Learned estimates of DFT results for possibly hypothetical materials (not first-principles results)

[ML-r²SCAN and r²SCAN+rVV10] RbMgCuSe3S [Cmme, #67]: static dielectric constant = 9.6
[ML-r²SCAN with hybrid band edges] Si3Ge covered by a-La0.8Sc0.2O1.5 (remark: a learned potential made the glass; this method failed a lab check): electron barrier = 2.08 eV
[an ML model of a dielectric-dependent hybrid + spin-orbit coupling] La0.5Bi0.5Al0.5Sc0.5O3/NaSbO3 on BaHf0.25Ti0.75O3(001) (remark: this method failed a lab check): hole barrier from the first layer into the second = 1.07 eV
[ML-r²SCAN+rVV10] amorphous Si74Ge26 oxide (remark: a learned potential made the glass): Young's modulus = 61 GPa
[ML-DFT-r2SCAN] SrSmO2(O2) [P21/c], (001) surface: surface energy = 0.60 J/m2
[ML-r²SCAN with HSE06 band edges] Ba2SrBN3 [P4/mmm, #123], potassium substitutional on barium (remark: further charges may be stable): transition level above valence band (0/-1) = 0.07 eV
[an ML model of a dielectric-dependent hybrid + spin-orbit coupling] β-Al0.75Ga1.25O3/β-Al1.25In0.5Ga0.25O3 heterojunction on a (010) β-Al0.25In0.5Ga1.25O3 substrate (remark: this method failed a lab check): electron barrier from the first layer into the second = -0.20 eV
[ML-DFT-r2SCAN] BaSrCaTeO6 [P2_12_12_1, #19] (remark: without LO-TO splitting): highest zone-center phonon = 744 cm-1
[ML-DFT-r2SCAN] Ta2SiB2 [Pmmn, #59]: bulk modulus = 259 GPa
[ML-DFT-r2SCAN] Sc4C2ON(114) slab [I-4m2, #119]: work function = 3.44 eV
[ML-r²SCAN+rVV10 with HSE06 band edges] Sb(0001) coating on Zr-terminated orthorhombic perovskite-type SrZrO3(010): electron barrier = 2.88 eV
[ML-r²SCAN+rVV10 with HSE06 band edges] HgZnSe2 [Pna2_1, #33], arsenic substitutional on selenium, in the growth limit that most favours this defect (remark: further charges may be stable): formation energy with Fermi level in mid gap = 0.97 eV
[ML-DFT-r2SCAN] Co7Ni5 [P-43m]: plasma frequency = 6.05 eV
[ML-DFT-r2SCAN] MnSn18Ge11As4 [P4/mmm, #123], As_Sn–Sn_As double antisite, charge: 0: energy to exchange two nearby atoms = 0.11 eV
[ML-DFT-HSE06] Li3AuP3 [C2/m, #12]: predicted band gap = 0.00 eV
[ML-HSEsol] Sr5Ca5In2Sn2Sb10 [P2/m]: static dielectric constant = 23.7